Neural-network predictions:

Within ML-r²SCAN, triclinic Pb₃Yb₄O₁₂ (P1̄) is found to have an E_f of -2.3 eV atom⁻¹.
hexagonal GdRu₂ (P6₃/mmc) was studied in ML-r²SCAN, where its B_0 equals 169 GPa.